{"formula": "magnesium aluminate (110)/Y3Ge4(001)", "xc": "ML-r2SCAN+rVV10", "remark": "this method failed a lab check", "work of separation [J/m²]": 1.64}
{"formula": "niobium(110)/copper tungsten sulfide (001)", "xc": "ML-r2SCAN+rVV10", "remark": "this method failed a lab check", "work of separation [J/m²]": 2.26}